Output of a DFT surrogate for possibly hypothetical materials (not calculations).

Within ML-r2SCAN+rVV10, Na2Al2P3S [C2] (T = 300 K) is found to have an isotopically pure lattice thermal conductivity of 2.49 W/m-K.
Within ML-r2SCAN, MnFeIn2O6 [Pc] is found to have an electron effective mass of 2.71 m0.
Pnma NiSi(001) on Fd-3m C(100) was studied in ML-r2SCAN+rVV10 with HSE06 band edges (remark: this method failed a lab check), where its barrier height ΦBn equals 4.46 eV.
Al0.5Ga0.5As0.6875Sb0.3125/In0.1875Al0.3125Ga0.5As on InP(110) was studied in ML-HSE06 with spin–orbit coupling (remark: this method failed a lab check), where its Ec(In0.1875Al0.3125Ga0.5As) - Ec(Al0.5Ga0.5As0.6875Sb0.3125) equals -0.45 eV.